orthorhombic Cu1 Gd1 Zn2(151) in Cmcm / ML-r²SCAN+rVV10 / surface energy γ: 1.46 J/m²
NbRh on BP(001) / ML-r2SCAN / interface energy: 0.98 J/m²
triclinic Hf3 Mn3 P1 Sb4 Si1 in P-1 / ML-r2SCAN (remark: without LO-TO splitting) / top zone-centre optical mode: 406 cm⁻¹
orthorhombic Cu2 Li1 N15 Ti12 in Pnnm / ML-r2SCAN / estimated band gap Eg: 0.00 eV
tetragonal N2 Se1 Sr2 in I4_1/amd, nitrogen monovacancy / ML-HSE06 (remark: further charges may be stable) / (+/0) defect level above the top of the valence band: 1.30 eV
ScGa5Sn2O13 in R-3 / ML-r²SCAN+rVV10 / K0: 213 GPa
La3BiO6 in Ia-3, Eu on Bi's site, in the growth that favours it most / ML-r²SCAN with HSE06 band edges (remark: further charges may be stable) / formation energy for EF in the middle of the band gap: -0.43 eV
monoclinic Ag1 Al1 O6 V2 in C2/c / ML-r2SCAN / conduction-band effective mass: 7.5 mₑ
BaTh2TiNb2O12 in C2/c / ML-r2SCAN / estimated band gap Eg: 4.14 eV
orthorhombic In1 N2 Y1(210) in Pna2_1 / ML-r2SCAN / surface energy γ: 1.41 J/m²
monoclinic C3 Cl2 Li6 in C2/m / ML-HSE06 / electronic contribution to the dielectric constant: 3.33
orthorhombic Al1 Si2 Zr2(100) in Immm / ML-r2SCAN / surface energy γ: 1.56 J/m²
amorphous Si63Ga21La16 oxynitride with 23% N / ML-HSE06 (remark: a learned potential made the glass) / estimated band gap including tail states: 4.46 eV
orthorhombic Ag9 Pd3 Y2 Zn12 in Imm2 / ML-r2SCAN / ΔEf: -0.26 eV per atom
rhombohedral Bi3 Cd1 O6(12-32) in R-3 / ML-r2SCAN / surface energy γ: 0.34 J/m²
CuZn contact to ZnO(0001) / ML-r²SCAN with HSE06 band edges (remark: this method failed a lab check) / Schottky barrier height for electrons: 0.02 eV
La6Ga23 in Fm-3m, La and Ga on each other's sites, charge: 0 / ML-r2SCAN / antisite pair formation energy (nearby sites): 2.63 eV
PbF4 (2L) / ML-r²SCAN+rVV10 (remark: this method failed a lab check) / separation work: 0.437 J/m²
TaIrCu4 in F-43m, (311) surface / ML-r2SCAN / E_vac − EF: 4.61 eV
triclinic La(H2PO2)3·H2O in P-1 / ML-HSE06 / estimated band gap Eg: 7.32 eV
CaSbAsO6 in P-31c, at 300 K / ML-r2SCAN / κL (isotopically pure): 12.3 W m-1 K-1
orthorhombic Br2 Cs2 In2 Mn1 O6 in Cmm2 / ML-r²SCAN+U / conduction-band effective mass: 10.9 mₑ
YAg2Ga in Fm-3m, Ag and Ga on each other's sites, charge: 0 / ML-r2SCAN / antisite pair formation energy (nearby sites): 0.43 eV
trigonal C1 Hf3 O8 in P3_221, Hf_C + C_Hf antisite pair, charge: 0 / ML-r2SCAN / antisite pair formation energy (nearby sites): 3.44 eV
triclinic ZnCO3·5H2O(111) in P-1, from the bulk band edges / ML-r²SCAN+rVV10 / valence band maximum below the vacuum level: 6.62 eV
Ta2Ti3B3Ru3 in Fmmm / ML-r2SCAN / K0: 252 GPa
bcc tantalum, dilute Mo impurity / ML-r2SCAN / E_sol relative to the pure solute element: -0.34 eV
Fd-3m HfMo2(100)/P6_3cm YInO3(10-10) contact / ML-r²SCAN+rVV10 with HSE06 band edges (remark: this method failed a lab check) / Schottky barrier height for electrons: 0.17 eV
P42/nmc ZrO2(101) on P3121 BaZnO2(01-12) / ML-r²SCAN+rVV10 with HSE06 band edges / VBO (ZrO2 − BaZnO2): -1.01 eV
monoclinic Lu2 O6 W1(120) in P2/c, from the bulk band edges / ML-r2SCAN / valence band maximum below the vacuum level: 7.29 eV
ZnNi on top of amorphous Al2O3 / ML-r2SCAN (remark: a learned potential made the glass; this method failed a lab check) / effective work function: 3.87 eV
crystalline Pt3Tc on amorphous Al2O3 / ML-r2SCAN (remark: a learned potential made the glass; this method failed a lab check) / effective work function: 5.32 eV